Estimates for ideal, clean interfaces

Q: What does surrogate r2SCAN+rVV10 give for a film of Ti2InN(0001) on TmIn3(111)?
A: The work of separation per unit area is 3.1 J m⁻².

Task: estimate the surrogate r2SCAN+rVV10 result for I4mm BaSrTi2O6(110) [perovskite (100)] on Pm-3m SrZrO3(100).
Answer: work of separation per unit area 3.1 J m⁻²

Q: What does surrogate r2SCAN+rVV10 give for a film of bcc W(110) on Ta4N5(001)?
A: The work of separation per unit area is 3.5 J m⁻².

Task: estimate the surrogate r2SCAN+rVV10 result for a film of Ba2NF(10-14) on NaBr(100).
Answer: work of separation per unit area 0.5 J m⁻²

Q: What does surrogate r2SCAN+rVV10 give for I4/mmm Pt2Si(100) on P6/mmm YB2(11-20)?
A: The work of separation per unit area is 3.9 J m⁻².

Q: What does surrogate r2SCAN+rVV10 give for a film of Cs2PtC2(10-10) on CuGaS2(110)?
A: The work of separation per unit area is 0.4 J m⁻².

Q: What does surrogate r2SCAN+rVV10 give for a film of Mo2GaC(0001) on TiIr3(111)?
A: The work of separation per unit area is 5.7 J m⁻².

Q: What does surrogate r2SCAN+rVV10 give for a film of Co2Si(100) on PdCu3(110)?
A: The work of separation per unit area is 4.1 J m⁻².

Q: What does surrogate r2SCAN+rVV10 give for I-4 Ni3P(110) on I4/mmm Gd2BiO2(103)?
A: The work of separation per unit area is 1.5 J m⁻².

Task: estimate the surrogate r2SCAN+rVV10 result for P63/mmc Tm(10-10) on Pnma Sr3GeO(010) (remark: this method failed a lab check: work of separation).
Answer: work of separation per unit area 1.7 J m⁻²

Q: What does surrogate r2SCAN+rVV10 give for a film of LaMg(110) on CoPt(101)?
A: The work of separation per unit area is 3.5 J m⁻².

Task: estimate the surrogate r2SCAN+rVV10 result for a film of rhombohedral Ga2O3(10-11) on Sr4P2O(001).
Answer: work of separation per unit area 1.7 J m⁻²